In place of calculations or measurements, all entries below give a machine-learned model's estimate of what the named method would yield. Some random noise has been added.

Method: ML-r2SCAN+rVV10; property: separation energy per unit area (after relaxation, impurity kept on the side that minimizes the energy); structure: a layer of CuPd (110) on a substrate of YVO₄ (100) with O at a dose of 1.1e15 cm^-2 sandwiched between them (remark: this method failed a lab check: a work of adhesion's change between two substrates); value: about 0.48 J m⁻².
The ML-r2SCAN+rVV10 relaxed interfacial work of separation for an overlayer of Pd (001) on ZnO (101̄0) with 6.0e14 atoms/cm² of O at the buried interface (remark: this method failed a lab check: a work of adhesion's change between two substrates) is 1.2 J m⁻².
For a layer of Ag (111) on a substrate of CaMoO₄ (112) with 5.0 atoms/nm² of F sandwiched between them (remark: this method failed a lab check: a work of adhesion's change between two substrates), the ML-r2SCAN+rVV10 interfacial work of separation is about 1.3 J m⁻².
Based on ML-r2SCAN+rVV10, the work of adhesion (energy per area to part the interface into relaxed surfaces, leaving the impurity where the energy is lower) for B-terminated ReB₂ (0001) covered first with 13.8 B atoms per square nanometre and then with Cu (111) (remark: this method has passed no lab check, and failed one on pairs that react) is estimated at 2.27 J m⁻².
Q: What is the ML-DFT (r2SCAN) relaxed work of separation (impurity left on the energetically preferred surface) for the interface between In (101) and TiO2-terminated SrTiO₃ (001) containing an amount of N equivalent to 0.62 ML (remark: not checked against measurements)? A: 0.7 J m⁻².
Within ML-DFT (r2SCAN), the relaxed separation work for Ru (0001) on MgO (110) with 0.60 ML of C where the two meet (remark: not checked against measurements) comes to about 1.7 J m⁻².
Note that the ML-r2SCAN+rVV10 relaxed interfacial work of separation for the Ir (001)/ZrO2-terminated BaZrO₃ (001) junction incorporating 5.7 N atoms per square nanometre (remark: this method failed a lab check: a work of adhesion's change between two substrates) is about 1.1 J m⁻².
Checked the ML-DFT (r2SCAN) separation energy per unit area (after relaxation, impurity kept on the side that minimizes the energy) for the Na (110)/C54-structured TiSi₂ (001) stack with an amount of Mn equivalent to 1.25 ML between the layers (remark: not checked against measurements) and got 1.3 J m⁻².
Using ML-r2SCAN+rVV10, we find that the relaxed work of separation (cost per unit area of detaching the film, with the impurity on the more favourable face) for an interface holding Mn at an areal density of 2.0 nm^-2 between Ag (001) and ZnO (101̄0) (remark: this method failed a lab check: a work of adhesion's change between two substrates) is 1.5 J m⁻².
The entry for a film of Tl (0001) on β-gallia-structured Ga₂O₃ (100) with N at an areal density of 12.8 nm^-2 at the interface (remark: not checked against measurements) records the ML-DFT (r2SCAN) relaxed work of separation (impurity left on the energetically preferred surface) as about 0.0 J m⁻².
The ML-DFT (r2SCAN) prediction for the work of separation (relaxed, with the impurity staying on whichever surface gives the lower energy) of Al-terminated Ti₂AlC (0001) covered first with a sheet density of 1.2e15 S atoms per cm² and then with Ag (111) (remark: not checked against measurements) is 0.86 J m⁻².
In the case of the Mo (110)/La₂O₃ (0001) junction incorporating N at 1/2 monolayer coverage (remark: not checked against measurements), the relaxed separation energy per unit area from ML-DFT (r2SCAN) is 1.13 J m⁻².
If ML-r2SCAN+rVV10 is used for Ag (001)/Mo₂C (111) with S at an areal density of 8.2 nm^-2 between film and substrate (remark: this method has passed no lab check, and failed one on pairs that react), the resulting relaxed interfacial work of separation is 1.3 J m⁻².
ML-r2SCAN+rVV10 puts the film-substrate work of separation (including relaxation, with the impurity remaining on the surface where it is more stable) for the Rh (111)-on-PdCoO₂ (011̄2) interface carrying H impurities at 8.7e14 cm⁻² (remark: this method has passed no lab check, and failed one on pairs that react) at 1.9 J m⁻².
The ML-r2SCAN+rVV10 number for the work of separation of the CuAu (101)/4H-structured SiC (112̄0) junction incorporating 0.44 ML of Mn (remark: this method failed its lab check) is about 2.6 J m⁻².
